Estimates only: a machine-learned model predicted what each named method would give, and no value below is a calculation or measurement. Some random noise has been added.

If ML-predicted r2SCAN is used for interstitial palladium sitting between the CoSi film and the SiGe(001) surface (remark: an idealized interface), the resulting segregation energy (dopant energy at the best interface site minus that inside the semiconductor) is about -1.6 eV.
The ML-predicted r2SCAN number for the segregation energy (best interface site versus semiconductor bulk, negative values favour pile-up) of the YZn (relaxed from COD 1541248)/Si(110) heterointerface hosting substitutional aluminum (remark: an idealized interface) is -1.8 eV.
For interstitial hafnium at the junction of Ni2B (relaxed from COD 1511265) and Si(001) (remark: an idealized interface), ML-predicted r2SCAN gives the energy of segregation (dopant at the optimal interface site minus dopant in the semiconductor) as -1.8 eV.
This section concerns the Ir(111)/RuO2(110) (rutile type) junction incorporating 0.50 ML of titanium (remark: this method has passed no lab check, and failed one on pairs that react), whose relaxed separation work (lower of the values for leaving the impurity on the film or on the substrate) in ML-predicted r2SCAN+rVV10 is about 3.4 J/m2.
We consider the nickel–platinum complex (Ni(Ge)–Pt(i)) in zinc-blende GeSi (F-43m, No. 216, atomically ordered alloy), for which the ML-predicted HSE06 binding energy (positive if they attract) (between neutral defects) is about 1.7 eV.
This section concerns the Be_Ge-Re_Ge associate in germanium (Ge), whose complex binding energy (energy released on pairing) for neutral pair from neutral constituents in ML-predicted HSE06 is 0.28 eV.
Density functional theory with ML-predicted HSE06 puts the binding energy of the complex (isolated defects minus complex) for neutral defects for substitutional Ni neighboring an interstitial Hf atom in diamond-cubic Ge (Fd-3m) at 2.1 eV.
As for Sb(0001) on SrF2(111) (fluorite type) with chromium at a coverage of 1.12 ML trapped beneath the film (remark: not checked against measurements), the impurity-modified work of separation with ML-predicted r2SCAN comes out at 0.58 J/m2.
